# Neural-network predictions

Crystal & Method & Remark & Result \\
\hline
Hg0.25Mg0.75S0.5625Te0.4375/Al0.6875Ga0.3125As0.25Sb0.75 on In0.9375Al0.0625As(001) & ML-HSE06+SOC & this method failed a lab check & hole barrier from the first layer into the second -1.09 eV \\
AgTi deposited on ZrO$_{2}$ & ML-r2SCAN meta-GGA & a learned potential made the glass & unrelaxed work of separation 2.54 J/m² \\